Every entry in this file is a machine-learned estimate of what the listed functional would return, not a calculated or measured result. Some random noise has been added.

In the ML-predicted HSE06 description of S occupying one O site and one Au atom in an interstitial position side by side in BeO, the binding energy (neutral pair relative to its separate neutral parts, positive if bound) is about -0.5 eV.
Evaluating the segregation energy (final minus initial energy as the dopant leaves the semiconductor interior for the best interface site) for the Ag_i defect at the interface between PdGa5 and Si(110) (remark: an idealized interface) with ML-predicted r2SCAN gives -1.9 eV.
In the case of Si containing substitutional Ba and Fe substituting for Si as nearest neighbours, the defect binding energy (pair and separate parts all uncharged, positive means bound) from ML-predicted HSE06 is about 1.6 eV.
This section concerns substitutional Nb on the Ge site and substitutional Re on the Si site in adjacent positions in the SiGe (F-43m) lattice, whose neutral-pair binding energy in ML-predicted HSE06 is 2.32 eV.
Here the binding energy for one C atom in place of a host O atom in the first coordination shell of the Ge monovacancy in rutile GeO2 (remark: all defects neutral) is given by ML-predicted HSE06 as 5.64 eV.
With ML-predicted r2SCAN+rVV10, the relaxed interfacial work of separation for a layer of Cu3Au(111) on a substrate of rutile-type IrO2(101) with an amount of H equivalent to 0.50 ML sandwiched between them (remark: this method has passed no lab check, and failed one on pairs that react) is 1.75 J/m².
The ML-predicted HSE06 number for the complex binding energy (sum of the two neutral formation energies minus that of the neutral pair) of the nearest-neighbour configuration of the Br-on-Si substitution and one F atom in an interstitial position in SiGe, ordered as zinc blende (the real alloy is random) is 2.0 eV.
The short answer is that the ML-predicted HSE06 binding energy (neutral pair relative to its separate neutral parts, positive if bound) for a defect pair in monolayer MoSe2 with the V_Se defect next to substitutional Sb on the Se site is 1.47 eV.
Result for the vacancy-centred TeN3V cluster in Ge (Fd-3m) (remark: all defects neutral), ML-predicted HSE06 level, total vacancy-dopant binding energy: 8.0 eV.
Property: relaxed separation energy per unit area; system: Pt(111) on rhombohedral oxyfluoride-type YOF(0001) with H at a coverage of 1/4 ML between them (remark: not checked against measurements); ML-predicted r2SCAN value: 0.3 J/m².
Modelling a defect pair in SiGe, ordered as zinc blende (the real alloy is random) with Be occupying one Ge site next to the Pd interstitial with ML-predicted HSE06, one finds that the binding energy (cost of moving the two defects far apart, all species neutral) is about 1.8 eV.
The ML-predicted r2SCAN data give the interfacial segregation energy for the NiGe/Ge(111) heterointerface hosting the Ni interstitial (remark: an idealized interface) as about -1.8 eV.
Entry for an interstitial S atom where amorphous Ba0.8La0.2O1.1 meets Si(001) (remark: an idealized interface; a learned potential made the glass): ML-predicted r2SCAN interfacial segregation energy = -1.9 eV.
For reference, the ML-predicted HSE06 binding energy (separated minus paired, all defects neutral) for a complex of the Te_Ge substitutional defect and substitutional Br at nearest-neighbour separation in Ge (Fd-3m) is about 1.9 eV.
Here the cumulative binding energy for a single Sb2Zn2V defect in silicon (remark: all defects neutral) is given by ML-predicted HSE06 as about 6.92 eV.
With exchange and correlation described by ML-predicted HSE06, the total binding energy (neutral cluster relative to all its separate neutral parts, positive if bound) for a vacant site bordered by three C in substitutional positions in Si is 1.3 eV.
Evaluating the neutral-pair binding energy for a complex of an empty O lattice site and substitutional Pt on the Cu site at nearest-neighbour separation in Cu2O with ML-predicted HSE06 gives about 1.2 eV.
The ML-predicted HSE06 value of the pair binding energy (energy of the isolated neutral defects minus that of the neutral pair) for the Sc interstitial and one Co atom in an interstitial position side by side in ZnO (P63mc) is 1.30 eV.
